Calculated results with some random noise added

Formula & System & Functional & Remark & Binding energy (attraction positive) for Sr_Hf(0) + Y_Hf(-1) → Sr_Hf–Y_Hf(-1) [eV] \\
\hline
monoclinic HfO2 & single Sr atom replacing Hf next to one Y atom in place of a host Hf atom & approximate HSE06 & the host may rearrange around Sr_Hf–Y_Hf(-1); the host may rearrange around Sr_Hf(0) & 0.37 \\